Estimates, from a fitted model

For each compound: ML-estimated band-gap energy [eV]; ML-estimated static dielectric constant ε(0); ML-estimated point of fusion [K]; ML-estimated compression modulus [GPa]
EuCu2GeTe4: 1.02 14.8 1010 40
RbCdSiO3F: 5.06 8.9 1403 72
BiSnCuSe3: 0.57 33.8 876 39
Rb1.4Cs0.6CdSe2O6: 4.67 8.4 1015 36
KFeW2O6: 1.00 16.7 1552 150
NiTi2O5: 2.35 20.3 1894 180
Cu7Ge0.75Pd0.25Se5I: 1.19 12.3 1106 62
Ba3GeBi2Se8: 0.95 32.0 1258 36